Estimated by a model fitted to DFT

| formula | theory | interface separation energy [J/m2] |
|---|---|---|
| orthorhombic NiGe (101) deposited on B2 TiRe (110) | ML-estimated r²SCAN+rVV10 | 4.29 |
| CrB-type NiB (010) deposited on γ′-Cu3Al (001) | ML-estimated r²SCAN+rVV10 | 2.75 |
| tetragonal Zr3Si (100) deposited on tetragonal YSi2 (001) | ML-estimated r²SCAN+rVV10 | 3.28 |
| zircon-type HfSiO4 (110) deposited on monoclinic SrGa4O7 (100) | ML-estimated r²SCAN+rVV10 | 1.27 |
| tetragonal ZnGeP2 (100) deposited on tetragonal Cu2ZnGeS4 (001) | ML-estimated r²SCAN+rVV10 | 1.52 |
| rhombohedral LaCuO3 (01-12) deposited on hexagonal Pd2Ge (10-10) | ML-estimated r²SCAN+rVV10 | 2.67 |
| orthorhombic FeAl6 (100) deposited on tetragonal NbAs (001) | ML-estimated r²SCAN+rVV10 | 3.93 |
| trigonal MgI2 (01-11) deposited on cubic Li2S (110) | ML-estimated r²SCAN+rVV10 | 0.48 |
| orthorhombic Ta5B6 (111) deposited on hexagonal NbN (10-10) | ML-estimated r²SCAN+rVV10 | 2.6 |
| fcc Ni (100) deposited on tetragonal Zr5Te4 (110) | ML-estimated r²SCAN+rVV10 | 2.29 |
| rock-salt NdSb (100) deposited on cubic TmAu (100) | ML-estimated r²SCAN+rVV10 | 1.62 |
| CsCl-type NdCd (110) deposited on cubic Laves phase PrPt2 (110) | ML-estimated r²SCAN+rVV10 | 2.96 |